{"compound": "NdFe4P12", "space_group": "Im-3", "system": "neutral P vacancy, P-rich", "method": "ML-r2SCAN meta-GGA", "formation energy [eV]": 2.72}
{"compound": "TiSiOF₆", "space_group": "R3c", "system": "neutral Ti vacancy defect (Vac_{Ti}), Ti-rich conditions", "method": "ML-r2SCAN meta-GGA", "formation energy [eV]": 16.49}
{"compound": "MnSiO3", "space_group": "R-3", "system": "neutral O vacancy, O-rich", "method": "ML-r2SCAN meta-GGA", "formation energy [eV]": 6.08}
{"compound": "Ba₂AuAg₃ intermetallic", "space_group": "Fmmm", "system": "neutral Ag vacancy defect (Vac_{Ag}), Ag-rich conditions", "method": "ML-r2SCAN meta-GGA", "formation energy [eV]": 0.53}
{"compound": "Ti₅Mn₅Si₄N₁₆", "space_group": "Pmmn", "system": "neutral N vacancy defect (Vac_{N}), N-rich conditions", "method": "ML-r2SCAN meta-GGA", "formation energy [eV]": 0.97}
{"compound": "Rb₆Ti₃Te₈Se₃S₃", "space_group": "P2₁/c", "system": "neutral Rb vacancy defect (Vac_{Rb}), Rb-rich conditions", "method": "ML-r²SCAN+rVV10", "formation energy [eV]": 3.39}
{"compound": "SrAl₂Zn intermetallic", "space_group": "Cmcm", "system": "neutral Sr vacancy defect (Vac_{Sr}), Sr-rich conditions", "method": "ML-r2SCAN meta-GGA", "formation energy [eV]": 2.71}
{"compound": "cobalt platinum telluride (CoPt₂Te₄)", "space_group": "Imma", "system": "neutral Te vacancy defect (Vac_{Te}), Te-rich conditions", "method": "ML-r2SCAN meta-GGA", "formation energy [eV]": 1.89}